Estimates, from a fitted model

Columns: ML-estimated band gap [eV]; ML-estimated formation enthalpy [eV/at.]; ML-estimated shear modulus [GPa]
CuAg2O2 is 1.0, -0.41, 17.3
GaS0.6Se0.4 is 2.3, -1.00, 20.3
Si0.8Sn0.2Te2 is 0.9, -0.17, 10.8
In7SmBa3O15 is 3.3, -2.37, 54
NbSrS2N is 1.3, -1.54, 44.0
orthorhombic Bi2S2IBr0.85Cl0.15 (Pnma, orthorhombic) is 1.6, -0.49, 12.9
Hf0.63Ti0.37Se2 is 0.41, -1.36, 23.3
K6ZnSiGe3As8 is 1.4, -0.46, 14.1
BiCa2V0.96Nb0.04O6 is 3.0, -2.64, 29.7
MgHoCsSe3 is 2.8, -1.82, 15.9
Na2Si0.5Ge1.5Hg3S8 is 2.7, -0.62, 13.3
Cu2TiCs2S4 is 2.3, -1.22, 20.4
Bi2K2Te3I6Br2 is 1.3, -0.68, 7.0
Rb4Cu9V4S12 is 1.4, -0.86, 17.4
FeO6TaZn2 is 2.4, -2.23, 73
MoO0.99Te1.01 is 0.9, -1.10, 35.4
Rb0.08K0.92F is 10.3, -2.94, 15.8
Ag9InSe6 is 0.74, -0.23, 13.5
cubic Cs2Sn0.98Te0.02Cl6 (Fm-3m, cubic) is 4.3, -1.78, 5.3
KCa4Y3O9 is 5.8, -3.42, 63
SnSe1.84Te0.16O6 is 4.3, -1.22, 20.8
NaLu(WO4)2 is 4.4, -2.66, 41.1
Ag1.9Na0.1SrSiS4 is 2.2, -1.03, 19.2
IrInCa4O8 is 0.9, -2.51, 52